Na3V2OF7 [P21] | ML-r²SCAN+U shifted to the HSE06 gap | refractive index at 589 nm 1.60
Na7LiAl8P8 [#112] | ML-r²SCAN shifted to the HSE06 gap | refractive index at 589 nm 3.16
Na3ScY2Se6 [#12] | ML-r²SCAN+rVV10 shifted to the HSE06 gap | refractive index at 589 nm 2.55
MnFe3(AsO4)4 [P21/m] | ML-r²SCAN+U shifted to the HSE06 gap | refractive index at 589 nm 1.99
Ca6Sn2PF [#225] | ML-r²SCAN+rVV10 shifted to the HSE06 gap | refractive index at 589 nm 3.66
Y2Zr3O9 [#176] | ML-r²SCAN shifted to the HSE06 gap | refractive index at 589 nm 2.02
SnTi2S6 [#164] | ML-r²SCAN+rVV10 shifted to the HSE06 gap | refractive index at 589 nm 3.89
MgMnP2N4 [P2/c] | ML-r²SCAN shifted to the HSE06 gap | refractive index at 589 nm 2.16
CaZnSe2 [#115] | ML-r²SCAN+rVV10 shifted to the HSE06 gap | refractive index at 589 nm 2.38
AgPbPO4 [#33] | ML-r²SCAN shifted to the HSE06 gap | refractive index at 589 nm 1.98
RbBi3Te2Se3 [#166] | ML-r²SCAN+rVV10 shifted to the HSE06 gap | refractive index at 589 nm 5.00
BaCaAsCl [#160] | ML-r²SCAN+rVV10 shifted to the HSE06 gap | refractive index at 589 nm 2.79
C10H10FBrCl3Se [P-1] | ML-r²SCAN+rVV10 shifted to the HSE06 gap | refractive index at 589 nm 1.93
MgS2 [#205] | ML-r²SCAN shifted to the HSE06 gap | refractive index at 589 nm 2.33
Cs3NaCe2Se3S3 [#2] | ML-r²SCAN+rVV10 shifted to the HSE06 gap | refractive index at 589 nm 2.72
Mg2Mn2Bi2Au2O13 [#139] | ML-r²SCAN+U shifted to the HSE06 gap | refractive index at 589 nm 2.63